# Learned estimates of DFT results for possibly hypothetical materials (not calculations)

[ML-HSE] yttrium gallium selenide YGa7Se20 (space group P2221): predicted band gap = 1.91 eV
[ML-HSE] BaSnYBiO6 (space group P222): predicted band gap = 3.82 eV
[ML-HSE] lithium zirconium arsenide Li11ZrAs5 (space group Cm): predicted band gap = 1.21 eV
[ML-HSE] gold palladium sulfide Au7PdS16 (space group R-3): predicted band gap = 0.00 eV
[ML-HSE] Li2AgTaTe2S2 (space group Cmm2): predicted band gap = 2.45 eV
[ML-HSE] Nd2Y3Sb3Te12 (space group R32) (remark: 4f levels left out): predicted band gap = 1.26 eV
[ML-HSE] C12H11FN2O8 (space group C2/c): predicted band gap = 4.41 eV
[ML-G0W0 with spin-orbit coupling] calcium bismuth iodide Ca2BiI (space group R-3m): predicted band gap = 1.77 eV
[ML-HSE] lithium manganese scandium oxide Li2MnSc2O5 (space group C2/m): predicted band gap = 3.78 eV
[ML-HSE] Mg10V7CrO20 (space group P-3m1): predicted band gap = 2.78 eV
[ML-HSE] indium titanium oxide In2Ti5O11 (space group P21/m): predicted band gap = 2.23 eV
[ML-HSE] AgCaVO4 (space group Cc): predicted band gap = 3.86 eV
[ML-HSE06+D3] As4Te5 (space group C2/m): predicted band gap = 0.15 eV
[ML-HSE] NaLi2Ru6O12 (space group P-6): predicted band gap = 0.00 eV
[ML-GW (G₀W₀@HSE06)] Ca2Sn2Sb3As (space group C2): predicted band gap = 1.14 eV
[ML-HSE] C23H14Te (space group P-1): predicted band gap = 2.44 eV
[ML-HSE] strontium aluminum protactinium oxide SrAlPaO5 (space group C2/c): predicted band gap = 5.38 eV
[ML-HSE] MnSbS2Br (space group C2/m): predicted band gap = 2.34 eV
[ML-HSE] calcium gold telluride CaAuTe (space group P63/mmc): predicted band gap = 0.00 eV
[ML-HSE] radium calcium niobium oxide Ra4CaNb3O12 (space group Im-3m): predicted band gap = 0.00 eV
[ML-HSE] Sr3Y2Al2O8F2 (space group Cc): predicted band gap = 6.17 eV
[ML-GW (G₀W₀@r²SCAN)] Ag31SbO16N16S8 (space group P1): predicted band gap = 1.60 eV
[an ML model of an optimally tuned hybrid with spin-orbit coupling] InSb3O6 (space group R-3): predicted band gap = 3.85 eV
[ML-HSE] Co-Rh-Pt compound CoRh2Pt (space group Pmm2): predicted band gap = 0.00 eV